Learned estimates of DFT results for real and hypothetical materials (not calculations)

EuBaAu4Ge2 (space group R-3m)
functional: ML-DFT (r2SCAN)
interband ε2 at 2 eV: 12.5

La2IrAlC (space group P4/mmm)
functional: ML-DFT (r2SCAN)
interband ε2 at 2 eV: 15.5

Au5MnAg4 (space group P4/mmm)
functional: ML-DFT (r2SCAN)
interband ε2 at 2 eV: 5.55

Y4As3Si (space group Pmmm)
functional: ML-r2SCAN+rVV10
interband ε2 at 2 eV: 8.6

Ti9Mn6Zn2Cu3Ru6 (space group P4/mmm)
functional: ML-DFT (r2SCAN)
interband ε2 at 2 eV: 26.8

Ca3GaAg5Pd (space group Pbam)
functional: ML-DFT (r2SCAN)
interband ε2 at 2 eV: 11.5

Ca2ZnP (space group Amm2)
functional: ML-DFT (r2SCAN)
interband ε2 at 2 eV: 10.0

CaTl2SiPd7 (space group R-3m)
functional: ML-DFT (r2SCAN)
interband ε2 at 2 eV: 19.1

Hf2GeZn3 (space group Fmmm)
functional: ML-DFT (r2SCAN)
interband ε2 at 2 eV: 19.8

LaInAu2 (space group Cmmm)
functional: ML-DFT (r2SCAN)
interband ε2 at 2 eV: 12.5

ScMg11Hg (space group P-4m2)
functional: ML-DFT (r2SCAN)
interband ε2 at 2 eV: 18.0

In2Fe3AgSbS10 (space group P63/mcm)
functional: ML-DFT (r2SCAN)
interband ε2 at 2 eV: 6.55